bilayer of GeAsS by ML-r2SCAN+rVV10 (remark: this method failed a lab check) → work of separation W_sep 0.263 J m-2
bilayer TaCo2Te2 by ML-r2SCAN+rVV10 (remark: this method failed a lab check) → work of separation W_sep 0.378 J m-2
bilayer NaW2O2Br6 by ML-r2SCAN+rVV10 (remark: this method failed a lab check) → work of separation W_sep 0.242 J m-2
bilayer of V2GeTe2 by ML-r2SCAN+rVV10 (remark: this method failed a lab check) → work of separation W_sep 0.361 J m-2
bilayer of NaNbI6 by ML-r2SCAN+rVV10 (remark: this method failed a lab check) → work of separation W_sep 0.233 J m-2
bilayer of InAlS3 by ML-r2SCAN+rVV10 (remark: this method failed a lab check) → work of separation W_sep 0.263 J m-2
bilayer of InSb2Se4Cl by ML-r2SCAN+rVV10 (remark: this method failed a lab check) → work of separation W_sep 0.332 J m-2
bilayer of Ni3S4 by ML-r2SCAN+rVV10 (remark: this method failed a lab check) → work of separation W_sep 0.483 J m-2
bilayer of La2Te3 by ML-r2SCAN+rVV10 (remark: this method failed a lab check) → work of separation W_sep 0.279 J m-2
bilayer of AlSiS3 by ML-r2SCAN+rVV10 (remark: this method failed a lab check) → work of separation W_sep 0.246 J m-2
bilayer of Sn2Tl2Se5 by ML-r2SCAN+rVV10 (remark: this method failed a lab check) → work of separation W_sep 0.307 J m-2
bilayer of Zn(OH)2 by ML-r2SCAN+rVV10 (remark: this method failed a lab check) → work of separation W_sep 0.530 J m-2
bilayer of AcAgP2Se6 by ML-r2SCAN+rVV10 (remark: this method failed a lab check) → work of separation W_sep 0.264 J m-2
bilayer NbNiTe5 by ML-r2SCAN+rVV10 (remark: this method failed a lab check) → work of separation W_sep 0.351 J m-2
bilayer of Sn3P2Te6 by ML-r2SCAN+rVV10 (remark: this method failed a lab check) → work of separation W_sep 0.336 J m-2
bilayer of SbOAs by ML-r2SCAN+rVV10 (remark: this method failed a lab check) → work of separation W_sep 0.329 J m-2
bilayer of SbVTe4 by ML-r2SCAN+rVV10 (remark: this method failed a lab check) → work of separation W_sep 0.343 J m-2
bilayer of MnHgP2Se6 by ML-r2SCAN+rVV10 (remark: this method failed a lab check) → work of separation W_sep 0.265 J m-2
bilayer of Nb2S by ML-r2SCAN+rVV10 (remark: this method failed a lab check) → work of separation W_sep 0.554 J m-2
bilayer Ta2PdTe6 by ML-r2SCAN+rVV10 (remark: this method failed a lab check) → work of separation W_sep 0.352 J m-2
bilayer LiOH by ML-r2SCAN+rVV10 (remark: this method failed a lab check) → work of separation W_sep 0.307 J m-2
bilayer BaPSe3 by ML-r2SCAN+rVV10 (remark: this method failed a lab check) → work of separation W_sep 0.252 J m-2
bilayer of NbTe4I by ML-r2SCAN+rVV10 (remark: this method failed a lab check) → work of separation W_sep 0.284 J m-2
bilayer of Mg2Tl2Te5 by ML-r2SCAN+rVV10 (remark: this method failed a lab check) → work of separation W_sep 0.292 J m-2